1. monoclinic ordered Ti0.1Hf0.9O2 in C2/m, no. 12: ML-HSE06 with spin-orbit coupling where it matters, over all directions effective mass of electrons 7 m_0
2. C5H6Cl2O2Se in P-1: ML-r2SCAN+rVV10 effective mass of electrons 3 m_0
3. triclinic PbCaF6 in P-1, no. 2: ML-DFT-r2SCAN effective mass of electrons 1.1 m_0
4. Rb2BPb2Se4 in P1: ML-DFT-r2SCAN effective mass of electrons 0.7 m_0
5. monoclinic C8H7NO2S in P2_1/c, no. 14: ML-r2SCAN+rVV10 effective mass of electrons 6 m_0
6. monoclinic Sr5BeNb36O96 in Pm, no. 6: ML-DFT-r2SCAN effective mass of electrons 1.1 m_0
7. Rb2PuNpIn3AsS10 in P2/m: ML-r2SCAN+rVV10 effective mass of electrons 9 m_0
8. rhombohedral Ba3Sb2Pd3Cl18F6 in R-3m, no. 166: ML-DFT-r2SCAN effective mass of electrons 1.8 m_0
9. triclinic Mg5La(PO4)6 in P1, no. 1: ML-r2SCAN+U effective mass of electrons 16 m_0
10. C12H10BrNO in P-1: ML-r2SCAN+rVV10 effective mass of electrons 6 m_0
11. Rb2CuF6 in I4/mmm: ML-DFT-r2SCAN effective mass of electrons 8 m_0
12. tetragonal Na3V(O2)4 in P-4m2, no. 115: ML-DFT-r2SCAN effective mass of electrons 6 m_0
13. C13H8FNO3 in P-1: ML-r2SCAN+rVV10 effective mass of electrons 7 m_0
14. orthorhombic SrPdS2 in Cmcm, no. 63: ML-DFT-r2SCAN effective mass of electrons 0.5 m_0
15. monoclinic BaNiYO6 in P2_1/c, no. 14: ML-r2SCAN+U effective mass of electrons 7 m_0
16. LaAsS3 in P21/m: ML-DFT-r2SCAN effective mass of electrons 0.6 m_0
17. In2AlYSe6 in C2/c: ML-DFT-r2SCAN effective mass of electrons 0.4 m_0
18. monoclinic AlCuBiSb3Se8 in P2_1/m, no. 11: ML-DFT-r2SCAN effective mass of electrons 0.3 m_0
19. BaCaTi3O8 in P-4b2: ML-r2SCAN+U effective mass of electrons 0.8 m_0
20. orthorhombic C6H4Cl3N in P2_12_12_1, no. 19: ML-r2SCAN+rVV10 effective mass of electrons 5 m_0
21. rhombohedral Ba8SrNiF20 in R-3, no. 148: ML-DFT-r2SCAN effective mass of electrons 35 m_0
22. rhombohedral La2H4Po in R-3m, no. 166: ML-DFT-r2SCAN effective mass of electrons 1.2 m_0
23. trigonal NaLa5Mg4W4O24 in P-3m1, no. 164: ML-r2SCAN+rVV10 effective mass of electrons 2.5 m_0
24. triclinic Si12H20 in P-1, no. 2: ML-r2SCAN+rVV10 effective mass of electrons 0.8 m_0
25. tetragonal Fr4TeMoO8 in I4, no. 79: ML-r2SCAN+rVV10 effective mass of electrons 0.9 m_0
26. Ag2IrF6 in C2/m: ML-DFT-r2SCAN effective mass of electrons 14 m_0
27. BiCrS3 in Pnma: ML-r2SCAN+rVV10, without spin-orbit coupling, over all directions effective mass of electrons 0.9 m_0
28. orthorhombic K2SrF4 in Pbcn, no. 60: ML-DFT-r2SCAN effective mass of electrons 0.6 m_0
29. trigonal CdGaSCl in P3m1, no. 156: ML-r2SCAN+rVV10 effective mass of electrons 0.27 m_0
30. monoclinic CsKMgCl3F in P2_1/m, no. 11: ML-r2SCAN+U+rVV10 effective mass of electrons 0.4 m_0
31. rhombohedral GeAtBr in R-3m, no. 166: ML-r2SCAN, without spin-orbit coupling effective mass of electrons 0.3 m_0
32. orthorhombic ZrSn2O6 in Ama2, no. 40: ML-r2SCAN+rVV10 effective mass of electrons 0.4 m_0